Predictions of a model fitted to DFT for materials that may not exist (not simulated directly)

Q: What does ML-r²SCAN give for CaLaSb4Ge4 (space group P4/mmm, no. 123)?
A: The plasma frequency is 4.72 eV.

Task: estimate the ML-r²SCAN result for Zn5Ga6Pt7Au21 intermetallic (space group P-3m1, no. 164).
Answer: plasma frequency 5.34 eV

Q: What does ML-r²SCAN give for PdRh5 (space group Cmmm)?
A: The plasma frequency is 7.26 eV.

Task: estimate the ML-r²SCAN result for Ni2MgTe4 (nickel magnesium telluride) (space group C2/m, no. 12).
Answer: plasma frequency 3.29 eV

Task: estimate the ML-r²SCAN result for LaSc2Zn (space group P4/mmm).
Answer: plasma frequency 3.43 eV

Q: What does ML-r²SCAN give for HfPd2Cu intermetallic (space group P4/mmm, no. 123)?
A: The plasma frequency is 4.73 eV.

Task: estimate the ML-r²SCAN result for SrAu3Cu2 intermetallic (space group P6_3/mmc, no. 194).
Answer: plasma frequency 5.51 eV

Q: What does ML-r²SCAN give for HfTbSi (hafnium terbium silicide) (space group P4/nmm, no. 129)?
A: The plasma energy in r2SCAN is 3.13 eV.